The following values are all machine-learning estimates of the named functional's results, rather than calculations or measurements. Some random noise has been added.

In ML-estimated HSE06, the association energy (neutral pair from neutral constituents, energy released on pairing) associated with the fluorine-iron pair (F_{Ge}–Fe_{Si}) in zincblende Si0.5Ge0.5 (atomically ordered alloy) is 2.1 eV.
For the total complex binding energy (summed formation energies of the neutral constituents minus that of the neutral cluster) of the vacancy-dopant cluster InAl3V in α-Ge, ML-estimated HSE06 yields 2.47 eV.
[ML-estimated HSE06] The complex binding energy (neutral defects, energy released on pairing) for the hydrogen–aluminum complex (H_Ge–Al_Ge) in diamond-cubic Ge (Fd-3m, cubic) is about 0.7 eV.
If ML-estimated HSE06 is used for a Cd_Si-Cu_Si pair in Si, the resulting binding energy E_b (neutral defects, positive = bound) is 1.4 eV.
Note on As on Si's site next to Be on Ge's site in zinc-blende SiGe (F-43m, an ordered alloy): association energy (neutral pair from neutral constituents, > 0 is attractive) with ML-estimated HSE06 is about 1.8 eV.
With ML-estimated HSE06, the complex binding energy for neutral pair from neutral constituents (positive = bound) for substitutional gold neighboring interstitial vanadium in diamond-cubic germanium (Fd-3m) is about 1.60 eV.
The ML-estimated HSE06 result for the total binding energy (fully separated minus clustered, neutral charge states throughout) of a complex of one vacancy and one Bi and one Si on adjoining lattice sites in Ge is 1.81 eV.
At the ML-estimated HSE06 level, the complex binding energy (positive = bound) for neutral pair from neutral constituents for a Co-for-Si substitution next to a Pd-for-Ge substitution in zinc-blende SiGe (F4̄3m, chemically ordered alloy) is 0.7 eV.
Note on Ge containing one H atom in an interstitial position attached to the Sn4V cluster: interstitial trapping energy (energy before capture minus energy after, neutral charge states throughout) with ML-estimated HSE06 is 1.5 eV.
Evaluating the incremental interstitial binding energy for the complex formed when Ru at an interstitial site joins a vacancy decorated with two S on adjacent substitutional sites in diamond cubic Si (Fd-3m) (remark: all defects neutral) with ML-estimated HSE06 gives 2.09 eV.
ML-estimated HSE06 predicts the interstitial trapping energy for an extra Cl atom between lattice sites held at the vacancy-centred Te2V cluster in Si-I (remark: all defects neutral) to be about 3.8 eV.
The ML-estimated HSE06 result for the neutral-interstitial binding energy of an interstitial Cu atom attached to the Sn3V complex in Ge (germanium) is about 2.2 eV.
Within the ML-estimated HSE06 approximation, the interstitial binding energy (relative to the existing neutral cluster and a distant neutral interstitial, positive if bound) for the complex formed when one Nb atom in an interstitial position joins the dopant-decorated vacancy Zn2V in Ge takes the value 2.3 eV.
The value we adopt for the ML-estimated HSE06 neutral-interstitial binding energy of interstitial Al attached to a dopant-vacancy complex of composition B3V in diamond-cubic Ge (Fd-3m) is 5.3 eV.
